1L GeS contacted by Mg(101̄0) by ML-r²SCAN+rVV10 with HSE06 band edges (remark: this method failed a lab check) -> n-type barrier height 0.61 eV
ZnCu6HgF16 (space group Cm) by ML-r2SCAN meta-GGA -> modulus of rigidity 22.5 GPa